Machine-learning estimates, not calculations

1. alpha-Al2O3 [R-3c], Sc_Al-Y_Al pair: ML-estimated HSE06 binding energy (positive if they attract) (Sc_Al(0) + Y_Al(+1) → Sc_Al–Y_Al(+1)) 0.26 eV